Estimated by a model fitted to DFT

formula, theory, work per unit area to separate the interface into two free surfaces [J m-2]
PaAs2 (001) [P4/nmm] on a Cu (110) [Fm-3m] substrate, ML-predicted r²SCAN+rVV10, 2.1
Pnma FeB(210) on Fm-3m Ir(100), ML-predicted r²SCAN+rVV10, 4.9